A machine-learned model estimated all of the following values to approximate the stated functional; they are not calculations or measurements. Some random noise has been added.

For La2SiO5(-101) (X1 oxyorthosilicate structure) coated with W(110), with Cl at a dose of 4.8e14 cm^-2 at the boundary (remark: not checked against measurements), the work of separation (relaxed separated slabs minus the joined interface, per unit area, with the impurity on its preferred side) expected from ML-r2SCAN is about 0.1 J/m2.
Evaluating the relaxed work of separation for the Ag(111)/B-type pentoxide-type Nb2O5(111) boundary decorated with 3.0 atoms/nm² of O (remark: this method failed a lab check: a work of adhesion's change between two substrates) with ML-r2SCAN+rVV10 gives about 1.3 J/m2.
Q: What is the ML-r2SCAN minimum segregation energy (interface minus semiconductor interior, at the most favourable site) for interstitial Fe at the plane of contact between Mo3Ge (A15) and SiGe(110) (remark: an idealized interface)? A: -2.6 eV.
Applied to Ge (Fd-3m) containing As occupying one Ge site and an extra Ag atom between lattice sites as nearest neighbours, ML-HSE06 gives the defect-pair binding energy (all species neutral, positive for attraction) as 0.50 eV.
The ML-HSE06 value of the binding energy for the Ti_i defect and Se occupying one P site in adjacent positions in the GaP (F-43m) lattice (remark: all defects neutral) is -0.2 eV.
The ML-r2SCAN data give the relaxed adhesion energy (work per area to split the interface, minimized over which surface keeps the impurity) for the Sn(100)/SrO(110) (rock salt structure) junction incorporating 11.6 atoms of C per square nanometre (remark: not checked against measurements) as 0.0 J/m².
We report the ML-HSE06 defect-pair binding energy (all species neutral, positive for attraction) for the 1NN complex of the Sb-on-N substitution with the N monovacancy in cubic BN as 2.6 eV.
